# Estimates from a network trained on simulations (not simulated directly)

Formula; Functional; Remark; Conduction-edge offset (barrier for electrons) [eV]
film of amorphous In₀.₉Sn₀.₁O₁.₁₃N₀.₂₈ on InGaP₂; ML-r2SCAN with hybrid band edges; "a learned potential made the glass; this method failed a lab check"; -1.24
film of amorphous Tb₀.₇Y₀.₃O₁.₅ on 4H-SiC; ML-r2SCAN with hybrid band edges; "a learned potential made the glass; this method failed a lab check; 4f levels left out"; -0.24
film of amorphous Nb₂Zr₂O₉ on GaN; ML-r2SCAN with hybrid band edges; "a learned potential made the glass; this method failed a lab check"; 0.92
film of amorphous In₀.₈Sr₀.₂O₁.₄ on 4H-SiC; ML-r2SCAN with hybrid band edges; "a learned potential made the glass; this method failed a lab check"; -1.85
amorphous Mg2Ta2O7 on InGaAs2; ML-r2SCAN with hybrid band edges; "a learned potential made the glass; this method failed a lab check"; 2.60
film of amorphous Hf₀.₈Ca₀.₂O₁.₁P₀.₄₇ on GaN; ML-r2SCAN with hybrid band edges; "a learned potential made the glass; this method failed a lab check"; 1.18
film of amorphous Be₀.₇Si₀.₃O₁.₃ on GaN; ML-r2SCAN with hybrid band edges; "a learned potential made the glass; this method failed a lab check"; 3.63
film of amorphous Mg₀.₉Ge₀.₁O₁.₁ on 4H-SiC; ML-r2SCAN with hybrid band edges; "a learned potential made the glass; this method failed a lab check"; -0.17
film of amorphous Al₀.₉Sn₀.₁O₁.₁₃As₀.₂₈ on GaN; ML-r2SCAN with hybrid band edges; "a learned potential made the glass; this method failed a lab check"; 1.40
film of amorphous Ti₀.₆Al₀.₄O₁.₃₁N₀.₃₃ on InAs; ML-r2SCAN with hybrid band edges; "a learned potential made the glass; this method failed a lab check"; 2.03
film of amorphous Y₀.₆Al₀.₄O₁.₅ on Ge; ML-r2SCAN with hybrid band edges; "a learned potential made the glass; this method failed a lab check"; 2.76
amorphous Ta0.6Ti0.4O2.3 on SiGe; ML-r2SCAN with hybrid band edges; "a learned potential made the glass; this method failed a lab check"; 0.74
film of amorphous Nb₂O₅ on InAs; ML-r2SCAN with hybrid band edges; "a learned potential made the glass; this method failed a lab check"; 2.00
film of amorphous Al₀.₇Hf₀.₃SeN₀.₄₃ on 1L WSe₂; ML-r2SCAN with hybrid band edges; "a learned potential made the glass; this method failed a lab check"; 0.82
film of amorphous Zr₀.₈Si₀.₂O₂ on GaAs; ML-r2SCAN with hybrid band edges; "a learned potential made the glass; this method failed a lab check"; 1.83
film of amorphous Nd₂O₃ on Si; ML-r2SCAN with hybrid band edges; "a learned potential made the glass; this method failed a lab check; 4f levels left out"; 1.56
amorphous Nd0.6Zr0.4O1.03P0.44 on Si; ML-r2SCAN with hybrid band edges; "a learned potential made the glass; this method failed a lab check; 4f levels left out"; 1.16
film of amorphous Hf₀.₈In₀.₂O₁.₉ on Si₃Ge; ML-r2SCAN with hybrid band edges; "a learned potential made the glass; this method failed a lab check"; 1.13
film of amorphous Zr₀.₇Nb₀.₃O₂.₁₅ on GaAs; ML-r2SCAN with hybrid band edges; "a learned potential made the glass; this method failed a lab check"; 1.03
amorphous La0.5Si0.5O1.5N0.17 on monolayer WSe2; ML-r2SCAN with hybrid band edges; "a learned potential made the glass; this method failed a lab check"; 2.54
film of amorphous LaPO₄ on Ge; ML-r2SCAN with hybrid band edges; "a learned potential made the glass; this method failed a lab check"; 3.97
amorphous Hf0.7Sr0.3O1.7 on GaN; ML-r2SCAN with hybrid band edges; "a learned potential made the glass; this method failed a lab check"; 1.97
amorphous Si2Ta2O9 on monolayer WSe2; ML-r2SCAN with hybrid band edges; "a learned potential made the glass; this method failed a lab check"; 0.55
film of amorphous B₀.₈Sc₀.₂O₁.₅ on SiGe₃; ML-r2SCAN with hybrid band edges; "a learned potential made the glass; this method failed a lab check"; 3.79
film of amorphous Ga₀.₉Zn₀.₁O₁.₄₅ on Ge; ML-r2SCAN with hybrid band edges; "a learned potential made the glass; this method failed a lab check"; 0.30
film of amorphous Nb₀.₉Hf₀.₁O₂.₄₅ on GaN; ML-r2SCAN with hybrid band edges; "a learned potential made the glass; this method failed a lab check"; 0.81
film of amorphous Ca₂La₂O₅ on 1L MoS₂; ML-r2SCAN with hybrid band edges; "a learned potential made the glass; this method failed a lab check"; 3.49
film of amorphous Al₂Hf₂O₇ on InAlAs₂; ML-r2SCAN with hybrid band edges; "a learned potential made the glass; this method failed a lab check"; 2.03
film of amorphous Sc₀.₆Zn₀.₄O₁.₃ on GaN; ML-r2SCAN with hybrid band edges; "a learned potential made the glass; this method failed a lab check"; 0.98
amorphous Sc0.7Si0.3O1N0.43 on In2AsP; ML-r2SCAN with hybrid band edges; "a learned potential made the glass; this method failed a lab check"; 2.88
film of amorphous La₀.₈Zr₀.₂O₁.₆ on 1L MoS₂; ML-r2SCAN with hybrid band edges; "a learned potential made the glass; this method failed a lab check"; 3.67
film of amorphous Ho₀.₈Mg₀.₂O₁.₄ on Ge; ML-r2SCAN with hybrid band edges; "a learned potential made the glass; this method failed a lab check; 4f levels left out"; 2.52